These calculated values have been blurred a little, so none is exact

Crystal & Space group & Case & Functional & Remark & Result \\
\hline
α-Al2O3 & - & Ge atom occupying an Al site paired with La replacing an Al atom & approximate HSE06 & - & transition level above valence band (+2/+1) 0.58 eV \\
α-quartz SiO2 & P3221 & O vacancy directly beside substitutional C on the O site & approximate HSE06 & C_O–v_O(0) has rearranged away from the named sites & neutral complex dissociation energy 0.77 eV \\
hafnon, HfSiO4 & - & nearest-neighbour pair of P occupying one Si site and one Al atom in place of a host Si atom & approximate HSE06 & Al_Si–P_Si(-2) has rearranged away from the named sites; Al_Si–P_Si(-4) has rearranged away from the named sites; some electrons of Al_Si–P_Si(-4) may be the host's own & location of ε(-2/-4) above the valence band edge 6.55 eV \\
polar orthorhombic HfO2 & - & Sc in place of one Hf atom paired with a vacant O site & approximate HSE06 & - & +2/+1 thermodynamic level (from VBM) 0.67 eV \\
wurtzite GaN & - & complex of Si on the Ga site and an extra, interstitial F atom & approximate HSE06 & Si_Ga–F_i(+2) can rearrange into a lower defect; F_i can rearrange into a lower defect & binding energy associated with Si_Ga(+1) + F_i(+1) → Si_Ga–F_i(+2) -0.34 eV \\
wurtzite AlN & P63mc & V_Al-V_N complex & approximate HSE06 & v_Al can rearrange into a lower defect & energy lowering upon pairing, v_Al(+1) + v_N(+1) → v_Al–v_N(+2) 2.65 eV \\
4H-SiC & - & one Ga atom in place of a host Si atom with one Ti atom in place of a host Si atom as its nearest neighbour & approximate HSE06 & - & binding energy of the -1 complex 0.35 eV \\
crystalline InGaZnO4, with Ga and Zn ordered in rows & - & Si substituting for Ga and a single Zn vacancy side by side & approximate HSE06 & the host may rearrange around Si_Ga–v_Zn(+2); a lower state of Si_Ga–v_Zn(+2) may be missing & +2/-1 thermodynamic level (from VBM) 1.01 eV \\
quartz-type GeO2 & - & Y_Ge substitutional defect with substitutional Si on the Ge site as its nearest neighbour & approximate HSE06 & Si_Ge–Y_Ge can rearrange into a lower defect; Y_Ge can rearrange into a lower defect & binding energy (positive if they attract) (Si_Ge(0) + Y_Ge(0) → Si_Ge–Y_Ge(0)) -0.39 eV \\
wurtzite ZnO & - & Cu on Zn's site next to interstitial Li & approximate HSE06 & - & energy lowering upon pairing, Cu_Zn(0) + Li_i(+1) + e⁻ → Cu_Zn–Li_i(0) 1.19 eV \\
monoclinic ZrO2 & P21/c & one C atom in place of a host O atom with Sr substituting for Zr as its nearest neighbour & approximate HSE06 & - & binding energy (positive if they attract) (C_O(+1) + Sr_Zr(-2) → C_O–Sr_Zr(-1)) 0.58 eV \\
BN & - & Al_B–V_B pair with charge -3, zinc-blende & approximate HSE06 & - & diffusion barrier (in all three dimensions) 3.61 eV \\